{"formula": "Zn4Se3S", "sg": "P-43m", "xc": "ML-r²SCAN+rVV10", "shear modulus [GPa]": 30.8}
{"formula": "ZrNCl monolayer in contact with PdBi2", "xc": "ML-r²SCAN+rVV10", "unrelaxed work of separation [J/m²]": 0.29}
{"formula": "Si-ended CoSi(111) covered by Ba(110)", "xc": "ML-r²SCAN+rVV10", "remark": "this method failed a lab check", "work of separation [J/m²]": 2.33}
{"formula": "RuB2 contact to Ge(001)", "xc": "ML-r2SCAN meta-GGA", "interface energy [J/m²]": 1.41}
{"formula": "Sr2VN3", "sg": "C2/c", "case": "interstitial H", "xc": "ML-DD-RSH-CAM", "remark": "further charges may be stable", "transition level above valence band (0/-1) [eV]": 2.59}
{"formula": "Cr2Tl4La4Se2O13", "sg": "P-3m1", "xc": "ML-DFT (PBEsol)", "bulk modulus [GPa]": 92}
{"formula": "ZnCdS2", "sg": "P-4m2", "case": "one cadmium and one zinc atom with their lattice sites swapped, charge: 0", "xc": "ML-r²SCAN+rVV10", "energy to exchange two nearby atoms [eV]": -0.08}
{"formula": "Ge0.25Sb0.36S0.39 glass", "xc": "an ML model of a learned potential", "density [g/cm³]": 4.45}
{"formula": "In16SAl15", "sg": "I-43m", "xc": "ML-r²SCAN+rVV10", "energy of formation [eV/atom]": 0.05}
{"formula": "Co5VTi4", "sg": "P4/mmm", "xc": "ML-r2SCAN meta-GGA", "bulk modulus [GPa]": 168}
{"formula": "Zr3Ni4P2Rh9", "sg": "R3", "xc": "ML-r2SCAN meta-GGA", "bulk modulus [GPa]": 220}
{"formula": "InAgTeS4", "sg": "Imma", "case": "vacancy on the Te sublattice, in the growth that favours it most", "xc": "ML-r²SCAN+rVV10 with HSE06 band edges", "remark": "further charges may be stable", "formation energy with Fermi level in mid gap [eV]": 1.16}
{"formula": "Zn16SSi7O32", "sg": "C2/m", "xc": "ML-r2SCAN meta-GGA", "shear modulus [GPa]": 43.6}
{"formula": "Mg2PN3", "sg": "Cc", "case": "Mg on P's site", "xc": "ML-r²SCAN with HSE06 band edges", "remark": "further charges may be stable", "transition level above valence band (+1/0) [eV]": 0.81}
{"formula": "InGa2Sb3", "sg": "Cc", "case": "Ni on Ga's site, in the growth that favours it most", "xc": "ML-r²SCAN+rVV10 with HSE06 band edges", "remark": "further charges may be stable", "formation energy with Fermi level in mid gap [eV]": 1.36}
{"formula": "CuCsC2", "sg": "P42/mmc", "case": "Al incorporated on the C sublattice", "xc": "ML-r²SCAN with HSE06 band edges", "remark": "further charges may be stable", "transition level above valence band (0/-1) [eV]": 1.97}
{"formula": "interface of β-(In0.25Ga0.75)2O3 with β-(In0.125Ga0.875)2O3 grown on β-Al1.25In0.5Ga0.25O3(010)", "xc": "an ML model of a dielectric-dependent hybrid + SOC", "remark": "this method failed a lab check", "electron barrier from the first layer into the second [eV]": 0.25}
{"formula": "Ag2PSe3", "sg": "P212121", "case": "Sn incorporated on the Se sublattice", "xc": "ML-r²SCAN with HSE06 band edges", "remark": "further charges may be stable", "transition level above valence band (+1/0) [eV]": 0.47}
{"formula": "a-Al2O3 covered by AlSi, with 4.5 O/nm² at the interface", "xc": "ML-r2SCAN meta-GGA", "remark": "a learned potential made the glass", "unrelaxed work of separation [J/m²]": 2.62}
{"formula": "Ni2C", "sg": "Pbcn", "case": "(310) surface", "xc": "ML-BEEF-vdW, on RPBE's structures", "adsorption energy of O by BEEF-vdW [eV]": -0.36}
{"formula": "HfZr3Sr4O12", "sg": "P-1", "case": "Al incorporated on the Zr sublattice, in the growth that favours it most", "xc": "ML-r²SCAN with HSE06 band edges", "remark": "further charges may be stable", "formation energy with Fermi level in mid gap [eV]": 0.23}
{"formula": "VNi2Ga on Si(001)", "xc": "ML-r²SCAN with HSE06 band edges", "remark": "this method failed a lab check", "electron barrier [eV]": 0.45}
{"formula": "interface of PbTiO3 with La0.5Y0.5ScO3 grown on SrTiO3(001)", "xc": "an ML model of a dielectric-dependent hybrid + SOC", "remark": "this method failed a lab check", "hole barrier from the first layer into the second [eV]": 1.10}
{"formula": "Au2Pt14Cu10Zn23", "sg": "C2/m", "xc": "ML-r2SCAN meta-GGA", "plasma frequency [eV]": 5.74}